Q: What does ML-r2SCAN give for amorphous SiO2/HfO2 with a mixed-oxide dipole layer (50% Sr, 50% W) (remark: a learned potential made the glass; this method failed a lab check; the HfO2 is largely crystalline)?
A: The threshold shift is -0.662 V.

Q: What does ML-r2SCAN give for amorphous SiO2/HfO2 with a mixed-oxide dipole layer (75% Bi, 25% Pm) (remark: a learned potential made the glass; this method failed a lab check; the HfO2 is largely crystalline)?
A: The threshold shift is -0.682 V.

Task: estimate the ML-r2SCAN result for amorphous SiO2/HfO2 with a mixed-oxide dipole layer (50% Li, 50% Tm) (remark: a learned potential made the glass; this method failed a lab check; the HfO2 is largely crystalline).
Answer: threshold shift -0.640 V

Q: What does ML-r2SCAN give for amorphous SiO2/HfO2 with an oxide layer of Ce (remark: a learned potential made the glass; this method failed a lab check; the HfO2 is largely crystalline)?
A: The threshold shift is -0.486 V.